# Properties predicted by machine learning (not simulated directly)

## β-Al0.75In0.5Ga0.75O3/β-Al1.25In0.5Ga0.25O3 heterojunction (substrate: β-Al0.75Ga1.25O3(−201))
an ML model of a dielectric-dependent hybrid + spin-orbit coupling results
remark: this method failed a lab check
electron barrier from the first layer into the second: 0.45 eV

## β-Al0.5In0.5GaO3/β-Al0.5Ga1.5O3 heterojunction (substrate: β-AlGaO3(010))
an ML model of a dielectric-dependent hybrid + spin-orbit coupling results
remark: this method failed a lab check
electron barrier from the first layer into the second: 0.72 eV

## K0.5Na0.5NbO3/BiScO3 heterojunction (substrate: K0.5Ag0.5NbO3(001))
an ML model of a dielectric-dependent hybrid + spin-orbit coupling results
remark: this method failed a lab check
electron barrier from the first layer into the second: 1.31 eV

## KTa0.25Sb0.75O3/YScO3 heterojunction (substrate: K0.5Ag0.5NbO3(001))
an ML model of a dielectric-dependent hybrid + spin-orbit coupling results
remark: this method failed a lab check
electron barrier from the first layer into the second: 3.95 eV

## LaAlO3/KNbO3 heterojunction (substrate: SrGeO3(001))
an ML model of a dielectric-dependent hybrid + spin-orbit coupling results
remark: this method failed a lab check
electron barrier from the first layer into the second: -2.70 eV

## β-Ga2O3/β-AlIn0.25Ga0.75O3 heterojunction (substrate: β-Al1.25Ga0.75O3(−201))
an ML model of a dielectric-dependent hybrid + spin-orbit coupling results
remark: this method failed a lab check
electron barrier from the first layer into the second: 0.61 eV

## CaSn0.5Ti0.5O3/Na0.5Ag0.5SbO3 heterojunction (substrate: Ba0.5Pb0.5TiO3(001))
an ML model of a dielectric-dependent hybrid + spin-orbit coupling results
remark: this method failed a lab check
electron barrier from the first layer into the second: -2.77 eV

## β-Al0.25In0.25Ga1.5O3/β-In0.25Ga1.75O3 heterojunction (substrate: β-Al0.25Ga1.75O3(−201))
an ML model of a dielectric-dependent hybrid + spin-orbit coupling results
remark: this method failed a lab check
electron barrier from the first layer into the second: -0.15 eV

## β-Al1.25Ga0.75O3/β-Al0.75In0.5Ga0.75O3 heterojunction (substrate: β-Al0.75In0.5Ga0.75O3(010))
an ML model of a dielectric-dependent hybrid + spin-orbit coupling results
remark: this method failed a lab check
electron barrier from the first layer into the second: -1.18 eV

## SrGeO3/PbZr0.25Ge0.75O3 heterojunction (substrate: LaAl0.75Sc0.25O3(001))
an ML model of a dielectric-dependent hybrid + spin-orbit coupling results
remark: this method failed a lab check
electron barrier from the first layer into the second: 1.70 eV

## SrZr0.25Hf0.75O3/LaScO3 heterojunction (substrate: SrSnO3(001))
an ML model of a dielectric-dependent hybrid + spin-orbit coupling results
remark: this method failed a lab check
electron barrier from the first layer into the second: 0.45 eV

## BiYO3/SrSnO3 heterojunction (substrate: NdGaO3(001))
an ML model of a dielectric-dependent hybrid + spin-orbit coupling results
remark: this method failed a lab check
electron barrier from the first layer into the second: -0.79 eV